Estimated by a model fitted to DFT

Compound	Method	Remark	Work of separation [J m-2]
Sb2Te(0001)/ZrSi2(021) interface	estimated r2SCAN+rVV10	-	0.81
NiB(010)/ScAl3(111) interface	estimated r2SCAN+rVV10	-	2.95
PtSn(10-10)/BaWO4(001) interface	estimated r2SCAN+rVV10	this method failed a lab check: work of separation	0.46
Nb3Au(100)/Ag2BaSnSe4(001) interface	estimated r2SCAN+rVV10	this method failed a lab check: work of separation	2.44
Ti3Ge(110)/cubic CdS(110) interface	estimated r2SCAN+rVV10	this method failed a lab check: work of separation	1.84
PbTi3O7(100)/Ba2NF(0001) interface	estimated r2SCAN+rVV10	-	0.86
Pnma NiSi(111) on I-42d AgGaTe2(110)	estimated r2SCAN+rVV10	this method failed a lab check: work of separation	1.54
WC(10-11)/Pd7Se4(110) interface	estimated r2SCAN+rVV10	-	3.36
Ir3Ge7(110)/Cd(10-11) interface	estimated r2SCAN+rVV10	-	1.88
Pm-3n Mo3Si(110) on Pmc21 ScAlN2(110) [wurtzite (10-10)]	estimated r2SCAN+rVV10	this method failed a lab check: work of separation	2.92
Sr2Nb2O7(010)/GdScO3(100) interface	estimated r2SCAN+rVV10	-	1.31
LuRh2(110)/t-HfO2(001) interface	estimated r2SCAN+rVV10	this method failed a lab check: work of separation	2.07
W5Si3(110)/Cu2GeTe3(121) interface	estimated r2SCAN+rVV10	-	2.42
CoB(210)/SrNbO3(010) interface	estimated r2SCAN+rVV10	-	2.49
P63/mmc Nb2GaC(0001) on C2/m Pt3Si(110)	estimated r2SCAN+rVV10	-	5.34
Fm-3m Co2MnGa(110) on Pm-3m ScRh3(110)	estimated r2SCAN+rVV10	-	4.38
AgAlSe2(101)/Sb2Se3(100) interface	estimated r2SCAN+rVV10	-	0.25
ZrTe5(010)/KErS2(0001) interface	estimated r2SCAN+rVV10	this method failed a lab check: work of separation	0.31
P6/mmm TiB2(0001) on Pbca HfO2(010)	estimated r2SCAN+rVV10	this method failed a lab check: work of separation	3.55
Pt(111) deposited on La2SiO5(−101)	estimated r2SCAN+rVV10	this method failed a lab check: a work of adhesion's change between two substrates	1.17
Nb5Ge3(211)/YOF(01-12) interface	estimated r2SCAN+rVV10	this method failed a lab check: work of separation	1.32
Ta(100)/V3Sb(100) interface	estimated r2SCAN+rVV10	-	4.36
Mo(110) deposited on Ta2O5(111)	estimated r2SCAN+rVV10	this method failed a lab check: a work of adhesion's change between two substrates	1.88
I4/mcm SrS2(112) on F-43m AlAs(100)	estimated r2SCAN+rVV10	-	1.1
Cu(110)/TaGe2(10-10) interface	estimated r2SCAN+rVV10	-	2.87
Dy(10-11)/BaF2(111) interface	estimated r2SCAN+rVV10	this method failed a lab check: work of separation	0.85
Co2MnSn(111)/ZrSi2(010) interface	estimated r2SCAN+rVV10	-	4.41
ZrN(100)/TaP(001) interface	estimated r2SCAN+rVV10	-	5.41
LaH2(111)/Pt(100) interface	estimated r2SCAN+rVV10	-	4.04
TiSe(10-10)/TaSb2(20-1) interface	estimated r2SCAN+rVV10	-	0.7
Be(10-11)/Mg2Sn(111) interface	estimated r2SCAN+rVV10	this method failed a lab check: work of separation	1.15
Ti2C(100)/SnS2(0001) interface	estimated r2SCAN+rVV10	this method failed a lab check: work of separation	3.35